These calculated values have been blurred a little, so none is exact.

The approximate r2SCAN meta-GGA number for the interface segregation energy with respect to a bulk-like site in AlAs of Si substituting for Al or Ga at the AlAs/GaAs(001) interface (1.56·10¹⁴ at./cm²) is -0.03 eV.
The approximate r2SCAN meta-GGA functional places the interface segregation energy with respect to a bulk-like site in InP for Te substituting for As or P at the In0.5Al0.5As/InP(001) interface (1.43·10¹⁴ at./cm²) at 0.01 eV.
This section concerns Cu as an interstitial at the interface of Al0.5Ga0.5As on GaAs(001) (1.56×10¹⁴ per cm²), whose interface segregation energy with respect to a bulk-like site in Al0.5Ga0.5As in approximate r2SCAN meta-GGA is 0.0 eV.
At the approximate r2SCAN meta-GGA level, the interface segregation energy with respect to a bulk-like site in In0.5Al0.5As for N substituting for As at the In0.5Al0.5As/In0.5Ga0.5As(001) heterointerface (0.72·10¹⁴ at./cm²) is 0.03 eV.
In the case of B substituting for Ga or In at the In0.5Ga0.5P/GaAs(001) interface (1.56·10¹⁴ at./cm²), the interface segregation energy with respect to a bulk-like site in GaAs from approximate r2SCAN meta-GGA is -0.14 eV.
Note that the approximate r2SCAN meta-GGA interface segregation energy with respect to a bulk-like site in Si0.75Ge0.25 for C in place of Ge or Si at the interface of Si0.75Ge0.25 on Si(110) (0.6×10¹⁴ per cm²) (remark: the alloy is an ordered stand-in) is about -0.08 eV.
